- non-crystalline Se$_{0.67}$Al$_{0.29}$Ge$_{0.04}$: ML-r2SCAN+D3 (remark: a learned potential made the glass) formation energy per atom (ΔE$_{f}$) -0.65 eV per atom
- non-crystalline silicon titanium oxynitride (Ti/(Si+Ti) = 0.02, N/(N+O) = 0.12): ML-r2SCAN (remark: a learned potential made the glass) formation energy per atom (ΔE$_{f}$) -2.65 eV per atom
- non-crystalline Si$_{0.53}$Sc$_{0.25}$Mg$_{0.22}$O$_{1.66}$: ML-r2SCAN (remark: a learned potential made the glass) formation energy per atom (ΔE$_{f}$) -3.11 eV per atom
- amorphous Al84Sr16 oxide: ML-r2SCAN (remark: a learned potential made the glass) formation energy per atom (ΔE$_{f}$) -3.17 eV per atom
- non-crystalline Te$_{0.42}$Ge$_{0.36}$S$_{0.22}$: ML-r2SCAN+D3 (remark: a learned potential made the glass) formation energy per atom (ΔE$_{f}$) -0.06 eV per atom
- non-crystalline silicon aluminum oxynitride (Al/(Si+Al) = 0.08, N/(N+O) = 0.25): ML-r2SCAN (remark: a learned potential made the glass) formation energy per atom (ΔE$_{f}$) -2.36 eV per atom
- amorphous As19Ga10Ge15Se33Te23: ML-r2SCAN+D3 (remark: a learned potential made the glass) formation energy per atom (ΔE$_{f}$) -0.12 eV per atom
- amorphous Si68La20Al12 oxynitride with 13% N: ML-r2SCAN (remark: a learned potential made the glass) formation energy per atom (ΔE$_{f}$) -2.83 eV per atom
- non-crystalline Si$_{0.7}$Y$_{0.3}$O$_{1.85}$: ML-r2SCAN (remark: a learned potential made the glass) formation energy per atom (ΔE$_{f}$) -3.17 eV per atom
- non-crystalline Se$_{0.75}$As$_{0.21}$S$_{0.04}$: ML-r2SCAN+D3 (remark: a learned potential made the glass) formation energy per atom (ΔE$_{f}$) 0.03 eV per atom
- non-crystalline Te$_{0.58}$Se$_{0.27}$Si$_{0.15}$: ML-r2SCAN+D3 (remark: a learned potential made the glass) formation energy per atom (ΔE$_{f}$) -0.04 eV per atom
- non-crystalline Al$_{0.61}$Si$_{0.36}$Ti$_{0.03}$O$_{1.7}$: ML-r2SCAN (remark: a learned potential made the glass) formation energy per atom (ΔE$_{f}$) -3.04 eV per atom
- non-crystalline Te$_{0.42}$Se$_{0.22}$As$_{0.19}$Ge$_{0.17}$: ML-r2SCAN+D3 (remark: a learned potential made the glass) formation energy per atom (ΔE$_{f}$) 0.02 eV per atom
- non-crystalline yttrium silicon aluminum oxynitride (Si/(Y+Si+Al) = 0.42, Al/(Y+Si+Al) = 0.11, N/(N+O) = 0.22): ML-r2SCAN (remark: a learned potential made the glass) formation energy per atom (ΔE$_{f}$) -2.93 eV per atom
- non-crystalline As$_{0.51}$Se$_{0.27}$Te$_{0.22}$: ML-r2SCAN+D3 (remark: a learned potential made the glass) formation energy per atom (ΔE$_{f}$) 0.06 eV per atom
- amorphous Sb30Te70: ML-r2SCAN+D3 (remark: a learned potential made the glass) formation energy per atom (ΔE$_{f}$) 0.02 eV per atom
- non-crystalline S$_{0.47}$Te$_{0.25}$Ge$_{0.15}$Si$_{0.13}$: ML-r2SCAN+D3 (remark: a learned potential made the glass) formation energy per atom (ΔE$_{f}$) -0.30 eV per atom
- non-crystalline Si$_{0.6}$La$_{0.18}$Mg$_{0.16}$Ti$_{0.06}$O$_{1.75}$: ML-r2SCAN (remark: a learned potential made the glass) formation energy per atom (ΔE$_{f}$) -3.10 eV per atom
- non-crystalline Si$_{0.42}$Ta$_{0.42}$La$_{0.16}$O$_{2.13}$: ML-r2SCAN (remark: a learned potential made the glass) formation energy per atom (ΔE$_{f}$) -3.07 eV per atom
- non-crystalline S$_{0.63}$Sb$_{0.14}$Te$_{0.12}$As$_{0.11}$: ML-r2SCAN+D3 (remark: a learned potential made the glass) formation energy per atom (ΔE$_{f}$) -0.04 eV per atom
- non-crystalline Si$_{0.59}$La$_{0.41}$O$_{1.79}$: ML-r2SCAN (remark: a learned potential made the glass) formation energy per atom (ΔE$_{f}$) -3.28 eV per atom
- Ta–Al–Sc–O glass (15.3 at.% Ta, 12.9 at.% Al, 5.8 at.% Sc and 66.1 at.% O): ML-r2SCAN (remark: a learned potential made the glass) formation energy per atom (ΔE$_{f}$) -3.11 eV per atom
- non-crystalline Te$_{0.77}$As$_{0.14}$Si$_{0.09}$: ML-r2SCAN+D3 (remark: a learned potential made the glass) formation energy per atom (ΔE$_{f}$) 0.09 eV per atom
- amorphous As29Ga9S62: ML-r2SCAN+D3 (remark: a learned potential made the glass) formation energy per atom (ΔE$_{f}$) -0.17 eV per atom